Rough figures, taken from calculations and perturbed at random

Compound	Space group	Case	Theory	Remark	Result
GaP	F-43m	N_P–V_P pair with charge -1, zinc-blende	approximate r2SCAN	-	migration enthalpy (in all three dimensions) 3 eV
BAs	-	0 state of Mn on interstitial sites, zinc-blende, unpaired electrons: 3	approximate HSE06	-	activation energy for migration (in all three dimensions) 1.95 eV
LiTaO3	-	Sn(i) with charge +4, rhombohedral	approximate r2SCAN	In r2SCAN the search met a form with two or more host atoms on other elements' sites, 2.0 eV under the path's top	migration barrier (in all three dimensions) 4.32 eV
Ge	-	Mn_int in charge state +2, diamond-cubic, unpaired electrons: 5	approximate HSE06	-	migration barrier (in all three dimensions) 0.59 eV
HfO2	-	Ar interstitial carrying total charge 0, monoclinic	approximate r2SCAN	-	diffusion barrier (within the (1 0 0) plane) 2.19 eV
Sc2O3	-	mobile interstitial P in the -1 charge state, bixbyite	approximate r2SCAN	-	hopping barrier for long-range diffusion (in all three dimensions) 1.66 eV
In2O3	-	+3 state of Cl on O moving with a neighbouring V_O, bixbyite	approximate r2SCAN	-	migration enthalpy (in all three dimensions) 2.85 eV
hexagonal La2O3	-	Ca_La bound to a nearest-neighbour La vacancy [-4]	approximate HSE06	The guest and the vacancy have formal charges of one sign, so they may repel, and be kept together only by the definition	energy barrier for diffusion (excluding formation) (within the (0 0 1) plane) 1.71 eV
Si3N4	P63/m	interstitial Pd atoms carrying total charge 0, β-phase	approximate HSE06	-	migration barrier (along [0 0 1]) 0.6 eV
ZrO2	-	Ge on interstitial sites in the +4 charge state, monoclinic	approximate HSE06	-	migration barrier (within the (1 0 0) plane) 2.38 eV
wurtzite BeO	-	+1 state of substitutional F on the O sublattice diffusing with a O vacancy	approximate HSE06	At the highest saddle the closed shell isn't the lowest electronic state	migration barrier (within the (0 0 1) plane) 4.45 eV
Y2O3	Ia-3	Ga migration by the interstitial mechanism, bixbyite, charge +1	approximate HSE06	-	migration enthalpy (in all three dimensions) 0.29 eV